Machine-learning estimates, not calculations

1. A-type La2O3, first-neighbour pair formed by Sr occupying one La site and the Br_O substitutional defect: ML-estimated HSE06 binding energy associated with Br_O(+3) + Sr_La(0) → Br_O–Sr_La(+3) 0.58 eV
2. wurtzite GaN [P63mc], Li_i defect immediately neighbouring the Ga_i defect: ML-HSE06 (remark: shallow levels aren't counted) charge transition level (+4/+2) below the conduction band minimum 1.66 eV
3. zinc-blende CdTe, Cu_Cd-N_Te complex: ML-HSE06 complex binding energy, Cu_Cd(-1) + N_Te(-1) → Cu_Cd–N_Te(-2) -0.48 eV
4. Hf0.5Zr0.5O2 in hafnia's polar orthorhombic form, with Hf and Zr in alternate (001) planes, I-on-O substitution and Mg on the Hf sublattice side by side: surrogate HSE06 binding energy (attraction positive) for I_O(+3) + Mg_Hf(-2) → I_O–Mg_Hf(+1) 2.58 eV
5. monoclinic HfO2, P on Hf's site next to Zr on Hf's site: ML-HSE06 (remark: shallow levels aren't counted) (+1/-1) level measured from the valence band maximum 4.04 eV
6. InGaZnO4 [P2/m], Y at a site normally held by Zn immediately neighbouring one Li atom in an interstitial position, an ordered alloy: estimated HSE06 E_B (neutral) -0.26 eV
7. α-quartz SiO2, Ge substituting for Si and one Lu atom in place of a host Si atom on neighbouring sites: ML-HSE06 binding energy (positive if they attract) (between neutral defects) 0.12 eV
8. 4H-SiC, 1NN complex of Sc occupying one C site with the Al-on-Si substitution: ML-estimated HSE06 (remark: shallow levels aren't counted) 0/-1 level, VBM-referenced 1.83 eV
9. bixbyite Y2O3, Mg in place of one Y atom next to an extra, interstitial K atom: ML-estimated HSE06 (remark: shallow levels aren't counted) position of the +1/0 level above the VBM 0.68 eV
10. zinc-blende ZnSe, complex of beryllium at a zinc site and carbon substituting for selenium: ML-HSE06 binding energy for Be_Zn(0) + C_Se(0) → Be_Zn–C_Se(0) 0.1 eV
11. SiGe, ordered as zinc blende (the real alloy is random), Mn_i-Na_i complex: surrogate HSE06 (remark: shallow levels aren't counted) distance of the +1/0 level below the conduction band 0.07 eV
12. anatase TiO2 [I41/amd], single N atom replacing O next to a single W atom replacing Ti: estimated HSE06 E_B (neutral) 2.25 eV
13. rutile SnO2, N substituting for O as a nearest neighbour of Ge substituting for Sn: ML-estimated HSE06 binding energy evaluated at mid-gap 0.09 eV
14. diamond cubic Si [Fd-3m], interstitial Be in the first coordination shell of an extra N atom between lattice sites: ML-predicted HSE06 (remark: shallow levels aren't counted) transition level above valence band (+1/-1) 1.03 eV
15. β-Si3N4, aluminum atom occupying a silicon site next to an aluminum atom occupying a silicon site: surrogate HSE06 (remark: shallow levels aren't counted) -1/-2 transition level relative to the CBM (downward) 4.2 eV
16. wurtzite BeO, single Ba atom replacing Be and one Se atom in place of a host O atom side by side: ML-estimated HSE06 stabilization energy of the pair in Ba_Be(0) + Se_O(+1) → Ba_Be–Se_O(+1) 1.38 eV
17. Ge [Fd-3m], migration of interstitial K, diamond-cubic, charge +1: ML-predicted r2SCAN kinetic barrier to long-range diffusion 1.35 eV
18. bixbyite In2O3, substitutional B on the In site immediately neighbouring N on the O sublattice: ML-predicted HSE06 (remark: shallow levels aren't counted) thermodynamic charge transition level (+3/+2) from the valence band 1.57 eV
19. zinc-blende InP, 1NN complex of O at a site normally held by P with the Li interstitial: ML-HSE06 binding energy of the pair in charge state +1 0.2 eV
20. orthorhombic YF3, +1 state of Cr on interstitial sites: ML-estimated r2SCAN rate-limiting migration barrier 1.33 eV
21. 2H-WSe2 [P63/mmc], first-neighbour pair formed by the La-on-W substitution and substitutional Nb on the W site: ML-estimated HSE06 (remark: shallow levels aren't counted) depth of the -1/-2 level below the CBM 0.56 eV
22. rock-salt MgO, interstitially diffusing Nb, q = +5: ML-predicted r2SCAN migration barrier 3.54 eV
23. wurtzite AlN [P63mc], complex of a Hf atom occupying an Al site and a Cr interstitial: ML-predicted HSE06 (remark: shallow levels aren't counted) E(+3/+2) − E_VBM 1.16 eV
24. ZnTe [F-43m], vanadium migration by the interstitial mechanism, zinc-blende, charge +1: surrogate DFT (r2SCAN) migration barrier 0.6 eV